Estimated by a model fitted to DFT

{"formula": "3C-SiC", "case": "interstitial cobalt diffusion, 3+ charge state", "xc": "ML-r2SCAN", "migration barrier [eV]": 3.44}
{"formula": "monoclinic HfO2", "case": "interstitial aluminum diffusion, 1- charge state", "xc": "surrogate r2SCAN", "migration barrier [eV]": 2.14}
{"formula": "zinc blende ZnS", "case": "interstitial aluminum diffusion, 3+ charge state", "xc": "ML-HSE06", "migration barrier [eV]": 1.66}
{"formula": "monoclinic ZrO2", "case": "interstitial chlorine diffusion, 3+ charge state", "xc": "ML-estimated r2SCAN", "migration barrier [eV]": 2.14}
{"formula": "bixbyite In2O3", "case": "interstitial titanium diffusion, 3+ charge state", "xc": "ML-predicted r2SCAN", "migration barrier [eV]": 1.48}
{"formula": "InGaAs2", "sg": "P-4m2", "case": "He migration by the interstitial mechanism, ordered zinc-blende, charge +2", "xc": "ML-estimated r2SCAN", "migration barrier [eV]": 0.66}
{"formula": "zinc blende ZnTe", "case": "interstitial indium diffusion, 1+ charge state", "xc": "ML-estimated HSE06", "migration barrier [eV]": 0.97}
{"formula": "zinc blende ZnSe", "case": "migration of the C_Se–V_Se pair, 2+ charge state", "xc": "ML-estimated r2SCAN", "migration barrier [eV]": 1.8}
{"formula": "zinc blende BN", "case": "interstitial beryllium diffusion, 2+ charge state", "xc": "ML-predicted r2SCAN", "migration barrier [eV]": 1.62}
{"formula": "diamond-cubic C", "case": "migration of the Cu_C–V_C pair, 1- charge state", "xc": "ML-estimated HSE06", "migration barrier [eV]": 7.68}